Surrogate-model predictions

compound  symmetry  case  theory  remark  result
polar orthorhombic HfO2  -  Mg on Hf's site next to interstitial F  estimated HSE06  -  binding energy (positive if they attract) (Mg_Hf(-2) + F_i(-1) → Mg_Hf–F_i(-3)) 0.05 eV
4H-SiC  -  Na_C–V_C pair in the -1 charge state  surrogate r2SCAN  -  diffusion barrier 4.36 eV
α-quartz SiO2  P3221  Hf on Si's site next to Si on O's site  ML-HSE06  -  pair binding energy (Hf_Si(0) + Si_O(0) → Hf_Si–Si_O(0)) 0.33 eV
diamond cubic Si  Fd-3m  Si at an interstitial site next to one I atom in place of a host Si atom  ML-HSE06  -  binding energy (positive if they attract) (between neutral defects) 2.59 eV
Al2O3  -  Fe interstitial [0], θ-phase  surrogate r2SCAN  -  migration energy 0.15 eV
CuAu-I ordered InGaAs2  P-4m2  F_As-Si_Ga pair, an ordered alloy  surrogate HSE06  -  binding energy (positive if they attract) (Fermi level at the valence band's top) -0.36 eV
C54 TiSi2  -  Si-site Zr with an adjacent Si vacancy  surrogate r2SCAN  -  migration energy 1.53 eV
YOF  R-3m  interstitial Te in the +6 charge state, rhombohedral  estimated r2SCAN  -  migration barrier 3.32 eV
zinc-blende ZnSe  -  In_Zn with a neighbouring V_Zn, q = -1  ML-estimated HSE06  -  hopping barrier for long-range diffusion 1.59 eV
baddeleyite (ZrO2)  -  In_Zr substitutional defect paired with the Hf-on-Zr substitution at nearest-neighbour distance  ML-predicted HSE06  -  complex binding energy with E_F at the host's own trapped hole's level -0.02 eV
HfZrO4  Pc  one Sr atom in place of a host Hf atom as a nearest neighbour of one Cu atom in place of a host Zr atom, an ordered alloy  ML-HSE06  -  binding energy, neutral complex from neutral partners 1.46 eV
AlAs  F-43m  -2 state of O in interstitial configuration, zinc-blende  estimated HSE06  -  rate-limiting migration barrier 2.11 eV
zinc-blende GaAs  -  substitutional scandium on the gallium sublattice beside a chlorine atom occupying an arsenic site  ML-estimated HSE06  -  association energy for Cl_As(0) + Sc_Ga(0) → Cl_As–Sc_Ga(0) 0.54 eV
wurtzite AlN  P63mc  Nb on the Al site beside Hf replacing an Al atom  ML-estimated HSE06  shallow levels aren't counted  ε(-1/-2) above the valence band maximum 5.49 eV
Si2N2O  Cmc21  Zn substituting for Si adjacent to one Mg atom in place of a host Si atom  ML-HSE06  -  fixed-charge binding energy (q = -2) 0.08 eV
β-Ga2O3  C2/m  In_Ga-N_i complex  ML-estimated HSE06  shallow levels aren't counted  transition level above valence band (+1/0) 2.31 eV
hafnon, HfSiO4  -  Ar_int [0]  surrogate r2SCAN  -  migration energy 0.15 eV
hexagonal GaN  -  substitutional Ba on the Ga sublattice paired with a Li interstitial  ML-predicted HSE06  -  binding energy of the complex formed via Ba_Ga(0) + Li_i(+1) → Ba_Ga–Li_i(+1) 0.47 eV
bixbyite In2O3  -  Mn at an interstitial site with the H interstitial as its nearest neighbour  ML-estimated HSE06  shallow levels aren't counted  +5/+4 level, VBM-referenced 0.38 eV
litharge-type SnO  -  substitutional Re on the Sn sublattice next to Te replacing an O atom  ML-predicted HSE06  shallow levels aren't counted  transition level above valence band (+3/+2) 0.2 eV
2H-MoS2  P63/mmc  Si_Mo substitution paired with Si substituting for S  surrogate HSE06  shallow levels aren't counted  ε(0/-1) − E_V 0.35 eV
Rh  Fm-3m  He migration by the interstitial mechanism, fcc  ML-predicted r2SCAN  -  migration barrier 0.4 eV
zinc-blende ZnS  F-43m  Ca_Zn-Cl_i pair  ML-HSE06  shallow levels aren't counted  ε(0/-1) − E_V 1.1 eV
cubic BN  -  nearest-neighbor pair of a Si_B substitution and K replacing a B atom  estimated HSE06  -  binding energy with the Fermi level at mid-gap 1.39 eV
InGaZnO4  P2/m  Zr-on-In substitution and Mn occupying one Ga site side by side, an ordered alloy  ML-HSE06  shallow levels aren't counted  location of ε(+2/+1) above the valence band edge 0.83 eV
2H-WSe2  P63/mmc  F_Se-Hf_W pair  ML-predicted HSE06  -  energy gain upon F_Se(+1) + Hf_W(-2) → F_Se–Hf_W(-1) 1.76 eV
zinc-blende SiGe  -  complex of a Sc_Ge substitution and a Fe_i interstitial, an ordered alloy  surrogate HSE06  -  energy lowering upon pairing, Sc_Ge(-1) + Fe_i(0) → Sc_Ge–Fe_i(-1) 0.31 eV
zinc-blende InP  -  Mo interstitial in the +2 charge state  surrogate HSE06  -  long-range migration barrier 1.28 eV
beta-Si3N4  P63/m  first-neighbour pair formed by a single Ti atom replacing Si and one Li atom in an interstitial position  surrogate HSE06  -  binding energy (positive if they attract) (between neutral defects) 2.55 eV
hexagonal La2O3  -  substitutional Cd on the La sublattice next to Lu at a La site  ML-HSE06  shallow levels aren't counted  E(+1/0) − E_VBM 0.72 eV
quartz-type GeO2  -  Ni on Ge's site next to P on Ge's site  surrogate HSE06  -  neutral complex dissociation energy 3.9 eV
diamond-cubic Ge  -  In on Ge's site next to interstitial Be  ML-estimated HSE06  shallow levels aren't counted  E(+1/-1) − E_VBM 0.69 eV